Learned estimates of DFT results (not calculations):

With ML-HSE06, we obtain for the $\mathrm{Ag_{In}}$ defect in AgInSe$_{2}$ (space group I$\bar{4}$2d) (remark: further charges may be stable) an acceptor ionization energy (0/-1) of 0.3 eV.
With ML-r²SCAN+rVV10, we obtain for K3PaNi4Sn4Se10 (space group P4/mmm) a free-carrier plasma frequency of 1.2 eV.
With ML-r²SCAN+rVV10, we obtain for Ag2CuBr2Cl2 (space group Cmce) a G of 9 GPa.
Calculations on SrCaMn(PO4)2 (space group P-1) with ML-r²SCAN+U yield a G of 36 GPa.
With ML-r²SCAN+rVV10, we obtain for Ni(111) on a Li$_{2}$O(111) (antifluorite type) substrate (remark: this method failed a lab check) a work of separation W$_{sep}$ of 0.7 J/m².
With ML-r²SCAN and r²SCAN+rVV10, we obtain for tetragonal BaTh2P2Se2 (space group I-4) a total (electronic + ionic) dielectric constant of 23.
Calculations on Cs$_{2}$SnZn$_{2}$S$_{4}$ (space group C2/m) with ML-r²SCAN yield an effective mass of holes of 1.1 m₀.
With ML-r²SCAN with HSE06's shift, we obtain for 84.4SiO$_{2}$·13.9Al$_{2}$O$_{3}$·1.7B$_{2}$O$_{3}$ glass (remark: a learned potential made the glass; this method failed a lab check) a predicted E$_{g}$ (Tauc) of 6.9 eV.
Calculations on BiAlCrO6 (space group P42nm) with ML-r²SCAN yield a m$_{e}$* of 6 m₀.
With ML-r²SCAN+rVV10, we obtain for 78TeO$_{2}$·22Ta$_{2}$O$_{5}$ glass (remark: a learned potential made the glass) an E$_{form}$ of -1.8 eV per atom.
Calculations on Zr$_{4}$Ta$_{2}$O$_{13}$ (space group Ima2) with ML-r²SCANh yield an ε$_{∞}$ of 4.9.
Calculations on Mn$_{2}$Zn$_{5}$Sn$_{4}$Pt$_{5}$ (space group Fm$\bar{3}$m) with ML-r²SCAN yield a K$_{0}$ of 124 GPa.
Calculations on YAg(SeO$_{4}$)$_{2}$ (space group P$\bar{3}$m1) with ML-r²SCAN yield a K$_{0}$ of 51 GPa.
With ML-r²SCAN, we obtain for a Ni$_{5}$Ga$_{3}$/O-terminated diamond(110) Schottky junction an interfacial energy σ of 0.9 J/m².
Calculations on CdZn2S3 (space group Cc) with ML-r²SCAN+rVV10 yield a K$_{0}$ of 75 GPa.
With ML-r²SCAN+U, with HSE06's ε∞, we obtain for CuBe$_{2}$CrO$_{4}$ (space group I$\bar{4}$m2) a total (electronic + ionic) dielectric constant of 9.
With ML-r²SCAN+U, we obtain for BaNiInWO6 (space group C2/c) a ΔE$_{f}$ of -2.2 eV per atom.
Calculations on CaAsSe$_{2}$F (101) (space group P4/nmm) with ML-r²SCAN+rVV10 yield a specific surface energy of 0.5 J/m².
Calculations on Fe$_{69}$Al$_{31}$ glass with ML-r²SCAN (remark: a learned potential made the glass) yield an E$_{form}$ of -0.1 eV per atom.
Calculations on Be4B on 6H-SiC(0001) with ML-r²SCAN with HSE06 band edges (remark: this method failed a lab check) yield an n-SBH of 0.6 eV.
With ML-r²SCAN, we obtain for KFe12As6 (space group P-31m) a free-carrier plasma frequency of 2.2 eV.
Calculations on YAlO$_{3}$ (100) (space group C2/c) (from the bulk band edges) with ML-r²SCAN yield a valence band maximum below the vacuum level of 6.8 eV.
With ML-r²SCAN, we obtain for Y$_{2}$HfF (space group R$\bar{3}$m) a G of 36 GPa.
Calculations on Ga$_{0.6875}$Al$_{0.3125}$As/In$_{0.375}$Al$_{0.3125}$Ga$_{0.3125}$P grown on GaAs(001) with ML-HSE06 + SOC (remark: this method failed a lab check) yield a conduction band step from the first layer to the second layer of -0.1 eV.
Calculations on La and Cu on each other's sites in La6Cu23Bi (space group Fm-3m) (charge: 0) with ML-r²SCAN yield a defect formation energy E$_{form}$ of a closely spaced antisite pair of 2.4 eV.
Calculations on Pd$_{4}$Al$_{3}$Si (110) (space group P4/mmm) with ML-r²SCAN yield a specific surface energy of 1.1 J/m².
With ML-r²SCAN, we obtain for W$_{69}$Hf$_{11}$N$_{20}$ glass (remark: a learned potential made the glass) a mass density ρ$_{m}$ of 16.4 g cm⁻³.
With ML-r²SCAN with HSE06 band edges, we obtain for the $\mathrm{Au_{Cu}}$ defect in Cu$_{2}$GeO$_{4}$ (space group I$\bar{4}$2d) (remark: further charges may be stable) a (+1/0) thermodynamic transition level above the valence band edge of 1.2 eV.
Calculations on amorphous B67C24N9 at 3.109 g/cm³ with ML-r²SCAN+rVV10 (remark: a learned potential made the glass) yield an E-modulus of 603 GPa.
Calculations on Ca3HfO4Br2 (space group P-1) with ML-r²SCAN yield a G of 25 GPa.
Calculations on 61.3In$_{2}$O$_{3}$·35.5MgO·3.2WO$_{3}$ glass with ML-r²SCAN (remark: a learned potential made the glass) yield a static relative permittivity ε$_{r}$ of 15.
With ML-r²SCAN with HSE06 band edges, we obtain for the $\mathrm{Cu_{Zn}}$ defect in CuZn$_{2}$InS$_{4}$ (space group I$\bar{4}$2m) (remark: further charges may be stable) an acceptor ionization energy (0/-1) of 0.8 eV.